Machine-learning estimates, not calculations

surrogate HSE06 predicts that interstitial Ni next to a single Cr interstitial in 3C-GaP has a neutral complex dissociation energy of 0.47 eV.
ML-predicted HSE06 predicts that a nearest-neighbor pair of an yttrium atom occupying a germanium site and a Pd_Ge substitution in germanium has a binding energy (positive if they attract) (Fermi level at mid-gap) of 0.62 eV.
ML-estimated HSE06 gives Re in place of one Al atom beside Be at an Al site in wurtzite AlN an energy released by the reaction Be_Al(-1) + Re_Al(+1) → Be_Al–Re_Al(0) of 0.69 eV.
estimated HSE06 gives substitutional Al on the Ge site next to Mg on the Ge sublattice in quartz-type GeO2 a binding energy (attraction positive) for Al_Ge(-1) + Mg_Ge(-1) → Al_Ge–Mg_Ge(-2) of -0.17 eV.